ML estimates for known or invented materials (not simulated directly)

Compound & Space group & Functional & Predicted least direct gap with spin-orbit coupling [eV] \\
\hline
Lu2Se2I7 & P4/n, tetragonal & ML-HSE06 & 1.52 \\
Ga2In4Zn2Se9 & Pnma, orthorhombic & ML-r2SCAN+rVV10 & 0.93 \\
Cs3Pb2As7O21 & P-1 & ML-HSE06 & 4.84 \\
Mn2Mg2SrH4N6 & P-1, triclinic & ML-GW (G0W0 from r2SCAN) & 1.56 \\
UMg3S6 & R-3c, rhombohedral & ML-r2SCAN+rVV10 & 0.95 \\
CsPaSbP & R-3m & ML-HSE06 & 1.24 \\
MoInO4F & C2/m, monoclinic & ML-r2SCAN & 4.51 \\
HgNiMgBaN2F2 & P-4, tetragonal & ML-r2SCAN+rVV10 & 0.84 \\
TcScNa2O6 & R3, rhombohedral & ML-r2SCAN & 1.73 \\
Fr6BrI5 & C2/m, monoclinic & ML-HSE06 & 4.28 \\
BaScBeBi2AuS7 & P-1 & ML-r2SCAN & 1.23 \\
ScRbCs2I6 & Fm-3m, cubic & ML-r2SCAN+rVV10 & 2.65 \\
LaNaS2 & R-3m, rhombohedral & ML-HSE06 & 3.71 \\
Hg2NaKI6 & R-3, rhombohedral & ML-r2SCAN+rVV10 & 2.19 \\
BiBa2K3O6 & C2/m, monoclinic & ML-HSE06 & 2.87 \\
SnCs2PoS2 & C2/m, monoclinic & ML-r2SCAN+rVV10 & 1.61 \\
RbAuSnS3 & C2/m & ML-HSE06 & 2.43 \\
CsZr2As3O12 & R-3c, rhombohedral & ML-HSE06 & 6.38 \\
NH4AgWSe4 & I-4, tetragonal & ML-r2SCAN+rVV10 & 1.54 \\
Cs3K3Mn2F14 & P1 & ML-HSE06 & 4.61 \\
PaOAt3 & C2/m & ML-r2SCAN+rVV10 & 0.53 \\
SnLiRbS2 & C2/m, monoclinic & ML-HSE06 & 2.42 \\
K2ThXeBr7Cl & P1 & ML-HSE06 & 3.44 \\
GeO4Se & Ima2, orthorhombic & ML-r2SCAN & 4.15 \\